Learned estimates of DFT results for possibly hypothetical materials

ML-r²SCAN gives antifluorite beryllium carbide (at 300 K) a coherence contribution to lattice thermal conductivity in percent of 0.3.

ML-r²SCAN gives InAgSi₂As₄ (space group I4̄) (at 300 K) a coherence contribution to lattice thermal conductivity in percent of 2.0.

ML-r2SCAN+U predicts that CsCrGe₂O₆ (space group R3̄) (at 300 K) has a coherence contribution to lattice thermal conductivity in percent of 3.3.

ML-r2SCAN+rVV10 gives HgCdAlLiTe₂Se₂ (space group P1) (at 300 K) a coherence contribution to lattice thermal conductivity in percent of 6.1.

ML-r2SCAN+U predicts that SrPd(VO4)2 (space group P-3) (at 300 K) has a coherence contribution to lattice thermal conductivity in percent of 25.2.

ML-r²SCAN gives RuBi₂NaO₆ (space group R3) (at 300 K) a coherence contribution to lattice thermal conductivity in percent of 28.7.

ML-r²SCAN gives In2CO5 (space group Cmcm) (at 300 K) a coherence contribution to lattice thermal conductivity in percent of 5.9.

ML-r²SCAN predicts that HfScNaO₄ (space group Pmc2₁) (at 300 K) has a coherence contribution to lattice thermal conductivity in percent of 10.1.

ML-r2SCAN+rVV10 gives molybdenum difluoride dioxide (space group Cmcm) (at 300 K) a coherence contribution to lattice thermal conductivity in percent of 5.8.

ML-r²SCAN predicts that SrSbF₇ (space group P1̄) (at 300 K) has a coherence contribution to lattice thermal conductivity in percent of 34.6.

ML-r²SCAN predicts that sodium ditungstate (space group P1̄) (at 300 K) has a coherence contribution to lattice thermal conductivity in percent of 21.5.